Neural-network predictions for possibly hypothetical materials

Task: estimate the ML-r2SCAN+rVV10 result for tetragonal AlSiTa (space group I4mm, #107).
Answer: G 121 GPa